Neither calculated nor measured, every value below is a machine-learned model's estimate of what the named method would find. Some random noise has been added.

The segregation energy per atom (most stable interface position minus a position inside the semiconductor) obtained with estimated r2SCAN for Sc on SiGe(001) with B at a site normally held by Si at the interface (remark: an idealized interface) is -1.1 eV.
Applied to Mo at an interstitial site in the interfacial region of NbB2/Si(110) (remark: an idealized interface), estimated r2SCAN gives the segregation energy (final minus initial energy as the dopant leaves the semiconductor interior for the best interface site) as -1.46 eV.
As for the V3Ir (relaxed from COD 1523683)/Ge(001) interface with the Na interstitial (remark: an idealized interface), the solute segregation energy (energy with the dopant at its preferred interface site less that with it in the semiconductor) with estimated r2SCAN comes out at -1.32 eV.
The estimated r2SCAN value of the segregation energy (dopant energy at the best interface site minus that inside the semiconductor) for P substituting for Si placed at the Pt (fcc)-on-SiGe(001) interface (remark: an idealized interface) is -1.15 eV.
For a system consisting of Zr at an interstitial site sitting between the NiGa (CsCl type) film and the Si(111) surface (remark: an idealized interface), the estimated r2SCAN energy of segregation (dopant at the optimal interface site minus dopant in the semiconductor) is about -2.7 eV.
For P occupying one Ge site at the boundary between Ge(111) and a film of Ca5Si3 (remark: an idealized interface), the interfacial segregation energy (energy at the preferred interface site, taking the semiconductor interior as zero) expected from estimated r2SCAN is -1.21 eV.
With estimated r2SCAN, the segregation energy (minimum dopant energy over interface sites minus its energy within the semiconductor) for an interstitial Nb atom at the interface that SiGe(001) forms with V3Si (remark: an idealized interface) is -2.29 eV.
Estimated r2SCAN predicts the segregation energy (negative when the best interface site is more stable than a site inside the semiconductor) for an interstitial Pt atom at the interface between Be and SiGe(001) (remark: an idealized interface) to be -3.12 eV.
